Neither calculated nor measured, every value below is a machine-learned model's estimate of what the named method would find. Some random noise has been added.

The ML-estimated HSE06 value of the attachment energy (one extra neutral interstitial joining a neutral cluster, positive if bound) for a single Ni interstitial added to a vacant site bordered by three Al in substitutional positions in Si is 1.8 eV.
Here the binding energy (neutral pair relative to its separate neutral parts, positive if bound) for the first-neighbour pair formed by one C atom in place of a host As atom and Sr at a site normally held by Al in AlAs is given by ML-estimated HSE06 as about 0.8 eV.
The short answer is that the ML-estimated HSE06 binding energy (separated minus paired, all defects neutral) for the nearest-neighbour pair of a single Mo atom replacing Sn and C on the Sn sublattice in rutile SnO2 is 1.2 eV.
Next is Ti substituting for Hf immediately neighbouring the Fe-on-Hf substitution in monoclinic HfO2, where ML-estimated HSE06 puts the association energy (energy released on pairing, with all species neutral) at about 0.8 eV.
According to ML-estimated r2SCAN, the segregation energy (energy change on moving the dopant from inside the semiconductor to its most stable interface site) for one P atom in place of a host Si atom at the La (fcc)/Si(110) interface (remark: an idealized interface) equals about -1.5 eV.
The neutral binding energy (referenced to the two isolated neutral defects, positive if pairing is favoured) that ML-estimated HSE06 assigns to the Mn_i defect and Al at a site normally held by Ge in adjacent positions in the SiGe, ordered as zinc blende (the real alloy is random) lattice is 1.5 eV.
ML-estimated HSE06 puts the interstitial binding energy (relative to the existing neutral cluster and a distant neutral interstitial, positive if bound) for the complex formed when an interstitial Ta atom joins the As2V complex in Si at 2.5 eV.
Going by ML-estimated r2SCAN, the segregation energy (final minus initial energy as the dopant leaves the semiconductor interior for the best interface site) for interstitial Ta at the interface between V3Pt (relaxed from COD 1538794) and Ge(111) (remark: an idealized interface) should be about -2.86 eV.
Note on the ZrGe/Si(111) heterointerface hosting an extra Zn atom between lattice sites (remark: an idealized interface): interfacial segregation energy with ML-estimated r2SCAN is -1.76 eV.
